Predictions of a model fitted to DFT for materials that may not exist:

ML-r2SCAN predicts that Ir2BaP2 [Pbcn] has a B_0 of 131 GPa.